Cs2ZnTiO4 (#4) | ML-r2SCAN | high-frequency dielectric constant 3.27
Cd3Te2Se (#156) | ML-r2SCAN+rVV10 | direction-averaged coefficient of linear thermal expansion (CLTE) at room temperature 4.2 ppm/K
AuCuS (#62), barium on the gold site (Ba_Au), Δμ at the growth limit of lowest defect ΔHf | ML-r2SCAN with HSE06 band edges (remark: further charges may be stable) | energy of defect formation with the Fermi level at the gap centre 2.26 eV
BaRa2In6O12 (#174) | ML-HSE06 | predicted energy gap 3.27 eV
Zn8Fe4O11 (#1) | ML-r2SCAN+U+rVV10 (remark: without LO-TO splitting) | ω_max(Γ) 610 cm^-1
TaAs (#109), As/Ta site exchange, charge: 0 | ML-r2SCAN | E_f (close antisite pair) 6.94 eV
MgAlAsTe (10-10) surface (#156), from the bulk band edges | ML-r2SCAN+rVV10 | ionization potential (IP) 5.45 eV
PdIrGe2 (010) surface (#31) | ML-RPBE | RPBE adsorption energy of H -0.21 eV
Y8CSe4S3 (#107) | ML-r2SCAN | predicted energy gap 0.00 eV
La2RhAl (Amm2) | ML-r2SCAN | plasma energy ħω_p 3.13 eV
Sr2O(SnN2) (#166), nitrogen on the oxygen site (N_O) | ML-HSE06 (remark: further charges may be stable) | ε(0/−) − Ev 0.99 eV
NaPdGa2Al4 (#123) | ML-r2SCAN | intrinsic resistivity at 300 K 11.1 μΩ-cm